| formula | theory | density [g/cm³] |
|---|---|---|
| amorphous La84Si16 oxide | an ML model of a learned potential | 5.66 |
| non-crystalline gallium-arsenic-sulfur (13 at.% Ga, 18 at.% As and 69 at.% S) | an ML model of a learned potential | 2.82 |
| non-crystalline silicon-arsenic-antimony-tellurium (11 at.% Si, 41 at.% As, 17 at.% Sb and 31 at.% Te) | an ML model of a learned potential | 5.12 |
| non-crystalline Si30.8Y6.3O46.5N16.4 | an ML model of a learned potential | 2.99 |
| non-crystalline Sr21.6Si17.9Ta2.1O50.3N8.2 | an ML model of a learned potential | 4.00 |
| non-crystalline germanium-arsenic-antimony-tellurium (4 at.% Ge, 8 at.% As, 7 at.% Sb and 81 at.% Te) | an ML model of a learned potential | 5.77 |
| non-crystalline Si27.5Ta4.4Mg2.9Sr1.8O48.8N14.6 | an ML model of a learned potential | 3.34 |
| non-crystalline Y17.4Sc9.1Ti8.3Si3O62.3 | an ML model of a learned potential | 4.48 |
| non-crystalline Ti21.2Si14.7O48.7N15.4 | an ML model of a learned potential | 3.52 |
| non-crystalline Ta19.7Si8.9Mg8.5O37.7N25.2 | an ML model of a learned potential | 6.02 |
| non-crystalline La30.6Si8.6O55.9N4.9 | an ML model of a learned potential | 5.58 |
| non-crystalline silicon-sulfur (49 at.% Si and 51 at.% S) | an ML model of a learned potential | 2.05 |
| non-crystalline germanium-antimony-sulfur (19 at.% Ge, 19 at.% Sb and 62 at.% S) | an ML model of a learned potential | 3.26 |
| non-crystalline germanium-silicon-arsenic-tellurium-selenium (16 at.% Ge, 13 at.% Si, 27 at.% As, 4 at.% Te and 40 at.% Se) | an ML model of a learned potential | 4.07 |
| non-crystalline silicon-antimony-selenium (24 at.% Si, 30 at.% Sb and 46 at.% Se) | an ML model of a learned potential | 4.13 |
| amorphous Ge27Ga22Se51 | an ML model of a learned potential | 4.68 |
| non-crystalline germanium-silicon-tellurium-sulfur (23 at.% Ge, 24 at.% Si, 15 at.% Te and 38 at.% S) | an ML model of a learned potential | 2.95 |
| non-crystalline Si22.8Sr15.8O61.4 | an ML model of a learned potential | 3.30 |
| non-crystalline Ta13.8Si8.2Al7.9Sc3O67.2 | an ML model of a learned potential | 4.77 |
| non-crystalline Ti15.9Sc12Si7.4O64.7 | an ML model of a learned potential | 3.70 |
| non-crystalline gallium-germanium-arsenic-selenium (14 at.% Ga, 14 at.% Ge, 26 at.% As and 46 at.% Se) | an ML model of a learned potential | 4.56 |
| non-crystalline silicon-antimony-selenium (8 at.% Si, 10 at.% Sb and 82 at.% Se) | an ML model of a learned potential | 4.18 |
| non-crystalline La27.5Ta7.7Si1.5O63.4 | an ML model of a learned potential | 6.09 |
| non-crystalline Si16.8Al16.5Sc3.3O63.4 | an ML model of a learned potential | 2.58 |